Rough figures, taken from calculations and perturbed at random

Task: estimate the approximate HSE06 result for a single Sc atom replacing Hf directly beside one Si atom in place of a host Hf atom in polar orthorhombic HfO2 (Pca21).
Answer: pair binding energy (Sc_Hf(-1) + Si_Hf(0) → Sc_Hf–Si_Hf(-1)) -0.18 eV